Estimates for ideal, clean interfaces

Crystal  Theory  Remark  Work of separation [J/m²]
orthorhombic Nb2C(100)/hexagonal Hf2S(10-12) junction  ML-r2SCAN+rVV10  -  3.53
hexagonal GaN(11-20)/tetragonal CuAlS2(110) junction  ML-r2SCAN+rVV10  -  0.68
Im-3m Mo(111) on Fm-3m ScN(100)  ML-r2SCAN+rVV10  this method failed a lab check: work of separation  2.2
hexagonal Hf5Ge3(10-10)/tetragonal InGaP2(112) [zincblende (110)] junction  ML-r2SCAN+rVV10  this method failed a lab check: work of separation  2.66